Machine-learning estimates, not calculations

{"formula": "ZrSiO4", "case": "Fe on interstitial sites carrying total charge +1, zircon-type", "xc": "surrogate r2SCAN", "rate-limiting migration barrier [eV]": 0.42}